Surrogate-model predictions

formula, symmetry, case, method, remark, result
zinc-blende ZnSe, F-43m, F on Se's site next to interstitial N, estimated DFT-HSE06, -, "Eb (n-type limit, EF = Ec, positive means attraction) 1.31 eV"
4H-SiC, P6_3mc, V_C-Br_Si, surrogate DFT-HSE06, -, "Eb (neutral defects, positive means attraction) 3.78 eV"
Al2O3, R-3c, "Si migration by the interstitial mechanism, corundum, charge -2", surrogate DFT-r2SCAN, -, migration barrier 1.97 eV
CuAu-I ordered InGaAs2, P-4m2, "Br on As's site next to Re on Ga's site, an ordered alloy", estimated DFT-HSE06, -, "Eb (neutral defects, positive means attraction) 0.44 eV"
monoclinic HfO2, P21/c, Fe on Hf's site next to interstitial Cu, estimated DFT-HSE06, -, "Eb (Fe_Hf^{0} + Cu_i^{2+} -> (Fe_Hf-Cu_i)^{2+}, positive means attraction) 0.91 eV"
hafnon (HfSiO4), -, Ni_i-K_i, surrogate DFT-HSE06, -, "Eb (K_i^{1+} + Ni_i^{3+} -> (K_i-Ni_i)^{4+}, positive means attraction) -1 eV"
hexagonal La2O3, P-3m1, C_O-Al_La, estimated DFT-HSE06, shallow levels aren't counted, (0/2+) CTL above the VBM 3.28 eV
monoclinic ZrO2, P2_1/c, "Zr-vacancy-assisted migration of Zr-site B, q = -5", estimated DFT-r2SCAN, -, migration barrier 2.49 eV